Estimated by a model fitted to DFT

According to ML-predicted r²SCAN+rVV10, a Sr(001)/VSi-terminated V3Si(001) stack (remark: this method has passed no lab check, and failed one on pairs that react) has a work of separation of 1.95 J/m².
According to ML-predicted r²SCAN+rVV10, an AlB2-type YSi2(11-20)/rhombohedral InSe(0001) junction (remark: this method failed a lab check: work of separation) has a work of separation of 0.55 J/m².
At the ML-predicted r²SCAN+rVV10 level, a Pt2Si(101)/TiS3(001) junction (remark: this method failed a lab check: work of separation) shows a work of separation of 0.98 J/m².
According to ML-predicted r²SCAN+rVV10, an AgInSe2(110)/BaS(100) junction has a work of separation of 0.56 J/m².